ML-r2SCAN+rVV10 with HSE06 band edges gives P213 RhSi(110) on I4/mmm Bi2O2Se(101) (remark: this method failed a lab check) a ΦBn of -0.47 eV.

ML-r2SCAN meta-GGA gives orthorhombic ordered Ba0.25Sr0.25Ca0.5 (No. 25) a G of 6.4 GPa.